Values estimated by a neural network for known or invented materials (not first-principles results)

We ran ML-r2SCAN on CsPO3 (space group R3m) and found that its static dielectric constant ε0 is 5.37.
When La6UO12 (space group R-3) is calculated with ML-r2SCAN, the static dielectric constant ε0 is 18.3.